Estimated by a model fitted to DFT

{"formula": "wurtzite ZnO", "sg": "P63mc", "case": "interstitial Mn paired with K on the Zn site", "xc": "ML-HSE", "remark": "shallow levels aren't counted", "transition level above valence band (+3/+2) [eV]": 0.57}
{"formula": "diamond-cubic Ge", "case": "magnesium–gallium complex (MgGe–GaGe)", "xc": "ML-HSE", "binding energy (positive if they attract) (Ga_Ge(-1) + Mg_Ge(-2) → Ga_Ge–Mg_Ge(-3)) [eV]": -0.91}
{"formula": "4H-SiC", "sg": "P6₃mc", "case": "fluorine–boron complex (Fᵢ–B_C)", "xc": "estimated HSE", "binding energy (positive if they attract) (B_C(-1) + F_i(+1) → B_C–F_i(0)) [eV]": 1.9}
{"formula": "sapphire (Al₂O₃)", "case": "lithium–phosphorus complex (Liᵢ–P_Al)", "xc": "ML-predicted HSE", "binding energy (positive if they attract) (P_Al(-2) + Li_i(+1) → P_Al–Li_i(-1)) [eV]": 1.76}
{"formula": "wurtzite GaN", "case": "tungsten interstitial migration, neutral", "xc": "ML-r²SCAN", "migration barrier [eV]": 1.58}
{"formula": "rutile TiO₂", "sg": "P4₂/mnm", "case": "zinc–beryllium complex (ZnTi–BeTi)", "xc": "ML-HSE", "binding energy (positive if they attract) (Fermi level at the host's own trapped hole's level) [eV]": 0.73}
{"formula": "SiO2", "sg": "P3221", "case": "Ga migration by the interstitial mechanism, α-quartz, charge +1", "xc": "ML-r²SCAN", "migration barrier [eV]": 0.45}
{"formula": "c-BN", "case": "sodium–niobium complex (Naᵢ–Nb_B)", "xc": "estimated HSE", "binding energy (positive if they attract) (between neutral defects) [eV]": 2.19}
{"formula": "baddeleyite-type HfO₂", "case": "lithium–carbon complex (LiHf–CHf)", "xc": "ML-estimated HSE", "remark": "shallow levels aren't counted", "transition level above valence band (0/-1) [eV]": 1.17}
{"formula": "orthorhombic Si₂N₂O", "case": "carbon interstitial migration, neutral", "xc": "ML-r²SCAN", "migration barrier [eV]": 1.98}
{"formula": "diamond cubic Si", "case": "selenium–gallium complex (SeSi–GaSi)", "xc": "ML-predicted HSE", "remark": "shallow levels aren't counted", "transition level above valence band (+1/0) [eV]": 0.97}
{"formula": "monoclinic ZrO₂", "case": "oxygen–copper complex (Oᵢ–Cuᵢ)", "xc": "ML-estimated HSE", "remark": "shallow levels aren't counted", "transition level above valence band (0/-1) [eV]": 2.87}
{"formula": "diamond (C)", "case": "vanadium interstitial adjacent to tin on a lattice site", "xc": "ML-estimated HSE", "binding energy (positive if they attract) (Sn_C(0) + vanadium_i(+1) → Sn_C–vanadium_i(+1)) [eV]": 1.06}
{"formula": "2H-WSe2", "sg": "P63/mmc", "case": "Mo on W's site next to Zr on W's site", "xc": "estimated HSE", "remark": "shallow levels aren't counted", "transition level below conduction band (-1/-2) [eV]": 0.86}
{"formula": "rhombohedral LaAlO₃", "case": "sodium–nitrogen complex (Naᵢ–N_O)", "xc": "surrogate HSE", "binding energy (positive if they attract) (N_O(-1) + Na_i(+1) → N_O–Na_i(0)) [eV]": 0.35}
{"formula": "monoclinic HfZrO₄", "sg": "Pc", "case": "indium–germanium complex (InZr–GeZr), ordered alloy phase", "xc": "ML-estimated HSE", "binding energy (positive if they attract) (Ge_Zr(-2) + In_Zr(-1) → Ge_Zr–In_Zr(-3)) [eV]": -0.09}
{"formula": "hafnon (HfSiO₄)", "case": "titanium–rhenium complex (TiHf–ReHf)", "xc": "ML-predicted HSE", "binding energy (positive if they attract) (Fermi level at the valence band's top) [eV]": -0.27}
{"formula": "zinc-blende InP", "sg": "F4̄3m", "case": "silicon–nickel complex (SiIn–NiIn)", "xc": "ML-HSE", "binding energy (positive if they attract) (Ni_In(0) + Si_In(+1) → Ni_In–Si_In(+1)) [eV]": 0.04}
{"formula": "zinc-blende AlAs", "case": "gallium interstitial migration, +1 charge state", "xc": "ML-predicted r²SCAN", "migration barrier [eV]": 1.15}
{"formula": "α-quartz GeO₂", "case": "boron interstitial migration, neutral", "xc": "ML-estimated HSE", "migration barrier [eV]": 1.82}
{"formula": "monoclinic InGaZnO₄", "sg": "P2/m", "case": "sodium–magnesium complex (Naᵢ–Mg_Ga), ordered alloy phase", "xc": "ML-HSE", "binding energy (positive if they attract) (Mg_Ga(-1) + Na_i(+1) → Mg_Ga–Na_i(0)) [eV]": 0.5}
{"formula": "cubic BAs", "case": "vacancy–tellurium complex (VB–TeAs)", "xc": "surrogate HSE", "remark": "shallow levels aren't counted", "transition level above valence band (+1/0) [eV]": 0.11}
{"formula": "ceria (CeO2)", "sg": "Fm-3m", "case": "La on Ce's site next to interstitial K", "xc": "ML-HSE", "remark": "shallow levels aren't counted", "transition level above valence band (+1/0) [eV]": 0.54}
{"formula": "In2O3", "sg": "Ia-3", "case": "Ge migration by the interstitial mechanism, bixbyite, charge +2", "xc": "estimated r²SCAN", "migration barrier [eV]": 1.18}
{"formula": "wurtzite AlN", "sg": "P6₃mc", "case": "chromium–iron complex (Crᵢ–Fe_Al)", "xc": "ML-predicted HSE", "binding energy (positive if they attract) (Fermi level at the valence band's top) [eV]": -0.13}
{"formula": "cubic GaAs", "case": "magnesium–hafnium complex (MgGa–HfGa)", "xc": "ML-HSE", "binding energy (positive if they attract) (Fermi level at mid-gap) [eV]": 0.31}
{"formula": "fluorite-type CaF₂", "case": "migration of the Cu_Ca–V_Ca pair, -2 charge state", "xc": "surrogate r²SCAN", "migration barrier [eV]": 1.84}
{"formula": "bixbyite Sc₂O₃", "case": "nitrogen interstitial migration, -1 charge state", "xc": "ML-estimated r²SCAN", "migration barrier [eV]": 1.51}